Machine-learning estimates, not calculations

Formula  Space group  System  Method  Remark  Result
wurtzite GaN  P63mc  F on N's site next to interstitial Na  ML-predicted HSE06  -  association energy for neutral defects (isolated defects minus complex) 0.44 eV
monoclinic HfO2  P21/c  Be on Hf's site next to interstitial Li  estimated HSE06  shallow levels aren't counted  Ec − ε(+/-) 4.55 eV
4H-SiC  P63mc  Cl on Si's site next to Ti on Si's site  surrogate HSE06  -  association energy for Cl_Si (q = +3) + Ti_Si (q = 0) -> (Cl_Si–Ti_Si) (q = +3) (isolated defects minus complex) 0.13 eV
baddeleyite (zirconia)  -  S–C complex (S_O–C_Zr)  surrogate HSE06  -  association energy for C_Zr (q = 0) + S_O (q = 0) -> (C_Zr–S_O) (q = 0) (isolated defects minus complex) 2.32 eV